CuVTaO$_6$ (C2, monoclinic) by ML-r2SCAN shifted to the HSE06 gap → birefringence at 589 nm 0.19
NaAc(SeO4)2 (P-1) by ML-r2SCAN shifted to the HSE06 gap → birefringence at 589 nm 0.04
Mn$_3$S$_4$O$_{10}$I$_2$ (C2/m, monoclinic) by ML-r2SCAN+U shifted to the HSE06 gap → birefringence at 589 nm 0.20
Sc$_2$HfCrO$_6$ (R3, rhombohedral) by ML-r2SCAN+U shifted to the HSE06 gap → birefringence at 589 nm 0.06